Surrogate-model predictions

At the surrogate r2SCAN+rVV10 level, TiRu (100) [Pm-3m] on BaMoO4 (001) [I4_1/a] (remark: this method failed a lab check: work of separation) shows a separation work of 2.3 J m-2.
According to surrogate r2SCAN+rVV10, Ag3Sn (100) [Pmmn] on K2PtS2 (011) [Immm] (remark: this method failed a lab check: work of separation) has a separation work of 0.5 J m-2.
At the surrogate r2SCAN+rVV10 level, Im-3m Cr(100) on P6/mmm ZrB2(10-11) shows a separation work of 3.8 J m-2.
According to surrogate r2SCAN+rVV10, R-3 MgTiO3(0001) on P4bm Ba2TiSi2O8(100) has a separation work of 1.2 J m-2.
According to surrogate r2SCAN+rVV10, KZnF3 (110) [Pm-3m] on K2Te (110) [Fm-3m] has a separation work of 0.7 J m-2.
According to surrogate r2SCAN+rVV10, Ti2N (110) [P4_2/mnm] on WSi2 (101) [I4/mmm] has a separation work of 4.6 J m-2.
According to surrogate r2SCAN+rVV10, TaB2 (0001) [P6/mmm] on NbAu2 (11-20) [P6/mmm] has a separation work of 4.8 J m-2.
At the surrogate r2SCAN+rVV10 level, Pd4Se (110) [P-42_1c] on Si3N4 (10-10) [P31c] (remark: this method failed a lab check: work of separation) shows a separation work of 2.8 J m-2.
At the surrogate r2SCAN+rVV10 level, Li (100) [Im-3m] on Zr3Al3C5 (0001) [P6_3/mmc] shows a separation work of 1.8 J m-2.
According to surrogate r2SCAN+rVV10, Pm-3m TbMg(100) on P4/mmm SrNb4O6(001) has a separation work of 2.5 J m-2.
According to surrogate r2SCAN+rVV10, MoP (10-10) [P-6m2] on La3TaO7 (110) [Cmcm] (remark: this method failed a lab check: work of separation) has a separation work of 1.3 J m-2.
At the surrogate r2SCAN+rVV10 level, BiVO4 (010) [C2/c] on CaCN2 (01-12) [R-3m] shows a separation work of 0.8 J m-2.
At the surrogate r2SCAN+rVV10 level, Sr(111) on MgCO3(10−14) (calcite structure) (remark: this method failed a lab check: a work of adhesion's change between two substrates) shows an ideal work of separation (W_sep) of 0.6 J m-2.
At the surrogate r2SCAN+rVV10 level, WC (10-10) [P-6m2] on Ti5Te4 (110) [I4/m] shows a separation work of 1.8 J m-2.
At the surrogate r2SCAN+rVV10 level, NbN (100) [Fm-3m] on YGe3 (010) [Cmcm] shows a separation work of 2 J m-2.
At the surrogate r2SCAN+rVV10 level, Nb3Ge (111) [Pm-3n] on Ge (111) [Fd-3m] (remark: this method failed a lab check: work of separation) shows a separation work of 3.1 J m-2.
At the surrogate r2SCAN+rVV10 level, LuIr2 (111) [Fd-3m] on PrCd (100) [Pm-3m] shows a separation work of 3.8 J m-2.
According to surrogate r2SCAN+rVV10, Al (001) on tugarinovite-structured MoO2 (−101) (remark: this method has passed no lab check, and failed one on pairs that react) has an ideal work of separation (W_sep) of 2.8 J m-2.
According to surrogate r2SCAN+rVV10, Ti8C5 (01-12) [R-3m] on Cu2ZnGeTe4 (100) [I-4] (remark: this method failed a lab check: work of separation) has a separation work of 1.7 J m-2.
At the surrogate r2SCAN+rVV10 level, Sr2Ru3O10 (10-1) [C2/m] on NdS (100) [Fm-3m] shows a separation work of 3.7 J m-2.
According to surrogate r2SCAN+rVV10, WN (0001) [P-6m2] on In (101) [I4/mmm] has a separation work of 3.1 J m-2.
According to surrogate r2SCAN+rVV10, Mg (0001) on Y-ended aluminium diboride-structured YB2 (11−21) (remark: this method has passed no lab check, and failed one on pairs that react) has an ideal work of separation (W_sep) of 1.3 J m-2.
At the surrogate r2SCAN+rVV10 level, MgGeAs2 (110) [I-42d] on Bi2GeO5 (110) [Cmc2_1] shows a separation work of 1.4 J m-2.
According to surrogate r2SCAN+rVV10, Cr2AlC (0001) [P6_3/mmc] on SeO2 (100) [P4_2/mbc] (remark: this method failed a lab check: work of separation) has a separation work of 2.9 J m-2.